Machine-learning estimates for known or invented materials.

When a (210)-oriented W4Ni surface (space group I4/m) is calculated with ML-DFT (r2SCAN), the WF is 4.59 eV.
When a (2-1-11)-oriented SnMoSi surface (space group P3_212) is calculated with ML-DFT (r2SCAN), the WF is 4.39 eV.
We ran ML-DFT (PBEsol) on a (100)-oriented BiAg3P2 surface (space group Cmcm) and found that its WF is 4.47 eV.
When the (0001) surface of Sc4As3S (space group R-3m) is calculated with ML-r2SCAN+rVV10, the WF is 4.51 eV.
We ran ML-DFT (r2SCAN) on the (111) surface of Mg3AgBi (space group P21/m) and found that its WF is 3.80 eV.
When the (103) surface of BaSc2Ge2 (space group I4/mmm) is calculated with ML-DFT (r2SCAN), the WF is 3.17 eV.
We ran ML-DFT (r2SCAN) on a (111)-oriented Ti3Pa3O11 surface (space group Pn-3) and found that its WF is 3.27 eV.
When a (112)-oriented AlPa2C2 surface (space group P4/nmm) is calculated with ML-DFT (PBEsol), the WF is 2.95 eV.